All results below come from a machine-learned surrogate that estimates what the named method would give; none is a calculation or measurement. Some random noise has been added.

ML-predicted r2SCAN puts the energy of segregation (dopant at the optimal interface site minus dopant in the semiconductor) for a substitutional Mg atom at the buried interface of Cr3Ga-covered Si(110) (remark: an idealized interface) at -3.1 eV.
For reference, the ML-predicted r2SCAN segregation energy per atom (most stable interface position minus a position inside the semiconductor) for the NiB/Si(110) heterointerface hosting Ge occupying one Si site (remark: an idealized interface) is 0.0 eV.
For reference, the ML-predicted r2SCAN interfacial segregation energy for Al substituting for Ge at the boundary between Ge(110) and a film of Ru2Si (remark: an idealized interface) is -0.8 eV.
The predicted bulk-to-interface segregation energy for a single Bi atom replacing Ge located at the Ge(111)/Nb5Si3 boundary (remark: an idealized interface), using ML-predicted r2SCAN, is about -1.2 eV.
The ML-predicted r2SCAN value of the segregation energy (best interface site versus semiconductor bulk, negative values favour pile-up) for interstitial Sc at the buried interface of Gd-covered Si(001) (remark: an idealized interface) is -1.2 eV.
Result for one C atom in an interstitial position placed at the YSi-on-SiGe(110) interface (remark: an idealized interface), ML-predicted r2SCAN level, minimum segregation energy (interface minus semiconductor interior, at the most favourable site): about -2.4 eV.
Method: ML-predicted r2SCAN; property: minimum segregation energy (interface minus semiconductor interior, at the most favourable site); structure: an interstitial S atom at the interface that Ge(110) forms with Fe (remark: an idealized interface); value: about -3.4 eV.
With exchange and correlation described by ML-predicted r2SCAN, the segregation energy (best interface site versus semiconductor bulk, negative values favour pile-up) for an interface between ScGa3 and Si(110) containing Be at a site normally held by Si (remark: an idealized interface) is -2.5 eV.
Note that the ML-predicted r2SCAN segregation energy (dopant energy at the best interface site minus that inside the semiconductor) for the Ni interstitial at the V3Si/Si(110) interface (remark: an idealized interface) is -1.8 eV.
Question: For one Co atom in an interstitial position at the junction of V5Si3 and Ge(001) (remark: an idealized interface), what is the interfacial segregation energy in ML-predicted r2SCAN? Answer: -2.7 eV.
Note on interstitial Pd where Ni2B meets Si(111) (remark: an idealized interface): segregation energy (best interface site versus semiconductor bulk, negative values favour pile-up) with ML-predicted r2SCAN is -2.05 eV.
For the solute segregation energy (energy with the dopant at its preferred interface site less that with it in the semiconductor) of B at a site normally held by Si placed at the VN-on-Si(110) interface (remark: an idealized interface), ML-predicted r2SCAN yields about -0.89 eV.
ML-predicted r2SCAN | W at an interstitial site at the buried interface of TaNi2-covered Ge(111) (remark: an idealized interface) | interface segregation energy | -3.57 eV
For a single C atom replacing Si sitting between the ScRh3 film and the Si(110) surface (remark: an idealized interface), the ML-predicted r2SCAN solute segregation energy (energy with the dopant at its preferred interface site less that with it in the semiconductor) is about -1.0 eV.
System: substitutional Ga on the Ge site placed at the TaGe2-on-Ge(111) interface (remark: an idealized interface); functional: ML-predicted r2SCAN; segregation energy (negative when the best interface site is more stable than a site inside the semiconductor): -0.3 eV.
Modelling As on the Si sublattice in the interfacial region of ZrCu5 (relaxed from COD 1524372)/Si(111) (remark: an idealized interface) with ML-predicted r2SCAN, one finds that the dopant segregation energy (positive if the dopant prefers the semiconductor interior to every interface site) is about -0.96 eV.
